Output of a DFT surrogate for possibly hypothetical materials (not simulated directly)

ML-r2SCAN run on orthorhombic Be2Al2O5 (C2221) finished: estimated E_gap = 6.81 eV